Surrogate-model predictions

[ML-estimated r²SCAN+rVV10] ScGe₂(021)/CsCl(110) (remark: this method failed a lab check: work of separation): work of separation W_sep = 0.37 J/m2
[ML-estimated r²SCAN+rVV10] Nb₃S₄(101̄0)/tetragonal BaTiO₃(110) (remark: this method failed a lab check: work of separation): work of separation W_sep = 1.39 J/m2
[ML-estimated r²SCAN+rVV10] Pmmn RuB2(001) on R-3m PtCoO2(01-12): work of separation W_sep = 2.53 J/m2
[ML-estimated r²SCAN+rVV10] TbMg(100)/K₃AuO(110) (remark: this method failed a lab check: work of separation): work of separation W_sep = 1.13 J/m2
[ML-estimated r²SCAN+rVV10] TaO₂(101)/Ti₃Ge(101): work of separation W_sep = 3.08 J/m2
[ML-estimated r²SCAN+rVV10] Ho(0001)/Ni₂Ge(001): work of separation W_sep = 3.91 J/m2
[ML-estimated r²SCAN+rVV10] MgGeAs₂(100)/tetragonal BaTiO₃(100): work of separation W_sep = 1.43 J/m2
[ML-estimated r²SCAN+rVV10] Fm-3m GdSb(100) on Pm-3m LaPd3(111): work of separation W_sep = 1.96 J/m2
[ML-estimated r²SCAN+rVV10] HgPo(100)/V₈N(100): work of separation W_sep = 2.85 J/m2
[ML-estimated r²SCAN+rVV10] R-3c LaAlO3(11-20) on Pnma GeSe(001): work of separation W_sep = 0.65 J/m2
[ML-estimated r²SCAN+rVV10] TmMg(110)/SiO₂(110) [I4̄2d] (remark: this method failed a lab check: work of separation): work of separation W_sep = 2.81 J/m2
[ML-estimated r²SCAN+rVV10] AlGaN₂(100) [wurtzite (11-20)]/AlPO₄(101̄0): work of separation W_sep = 1.48 J/m2
[ML-estimated r²SCAN+rVV10] Zr(0001)/TiO₂(101) [I4₁/amd] (remark: this method failed a lab check: work of separation): work of separation W_sep = 2.77 J/m2
[ML-estimated r²SCAN+rVV10] Mo₂B(211)/Pt(100): work of separation W_sep = 5.19 J/m2
[ML-estimated r²SCAN+rVV10] NbB(111)/Hf(0001): work of separation W_sep = 4.8 J/m2
[ML-estimated r²SCAN+rVV10] Co₂B(110)/TaAs(103): work of separation W_sep = 3.25 J/m2